strontium metasilicate (10-1) grown on titanium dioxide (101) [P42/mnm] by ML-r²SCAN+rVV10 (remark: this method failed a lab check) → work of separation 1.05 J/m^2
P4/mmm BaNb4O6(100) on F-43m HgS(110) by ML-r²SCAN+rVV10 (remark: this method failed a lab check) → work of separation 2.08 J/m^2
NiSi3P4(101) grown on RbSmS2(10-14), fit 2 by ML-r²SCAN+rVV10 (remark: this method failed a lab check) → work of separation 0.70 J/m^2
vanadium(110) grown on yttrium fluoride (101) by ML-r²SCAN+rVV10 (remark: this method failed a lab check) → work of separation 0.99 J/m^2